A fitted model's guesses for real and hypothetical materials

crystal & symmetry & system & method & remark & result \\
\hline
Hf3CaI & Fddd & (012) surface & ML-PBEsol & - & WF 3.27 eV \\
Al$_{0.0625}$Ga$_{0.9375}$As$_{0.5625}$Sb$_{0.4375}$/Al$_{0.625}$In$_{0.375}$As interface grown on AlSb(001) & - & - & ML-HSE06+SOC & this method failed a lab check & valence band offset of Al$_{0.0625}$Ga$_{0.9375}$As$_{0.5625}$Sb$_{0.4375}$ with respect to In$_{0.375}$Al$_{0.625}$As 0.53 eV \\
monoclinic LiTa$_{3}$O$_{8}$(010) with a tetragonal WO$_{3}$(001) overlayer & - & - & ML-r²SCAN+rVV10 with HSE06 band edges & - & valence band offset of WO$_{3}$ with respect to LiTa$_{3}$O$_{8}$ -0.56 eV \\
Cd2 H6 Ru1 Si10 Sn2(10$\bar{1}$4) slab & No. 148 & from the bulk band edges & ML-HSE06 & - & ionization energy 5.06 eV \\
Cd3 Te4 Zn1 & No. 121 & Cd self-interstitial ($\mathrm{Cd_{i}}$) & ML-HSE06 & further charges may be stable & trap level E$_{t}$ − E$_{v}$ (+/0) 1.49 eV \\
Al1 Cu8 Se43 Ta21 & No. 2 & - & ML-r²SCAN+rVV10 & - & E$_{f}$ -0.80 eV/atom \\
ZnAs2 & P21/c & O on As's site & ML-HSE06 & further charges may be stable & trap level E$_{t}$ − E$_{v}$ (+/0) 0.14 eV \\
triclinic HfZrO$_{4}$(101) [baddeleyite (-101)] with a tetragonal RbN$_{3}$(100) overlayer & - & - & ML-r²SCAN+rVV10 with HSE06 band edges & - & valence band offset of RbN$_{3}$ with respect to HfZrO$_{4}$ 0.26 eV \\